Formula  Space group  Method  Remark  Highest phonon wavenumber at q = 0 (without LO–TO splitting) [cm⁻¹]
tetragonal NaPuF$_{4}$  P4/mmm, #123  ML-r2SCAN+U  without LO-TO splitting  411
hexagonal CaIn$_{2}$O$_{4}$  P6$_{3}$, #173  ML-r2SCANh  without LO-TO splitting  656
LiH  Pm  ML-DFT (r2SCAN)  without LO-TO splitting  1034
SrCaGeS2O2  P-1  ML-r2SCAN+rVV10  without LO-TO splitting  725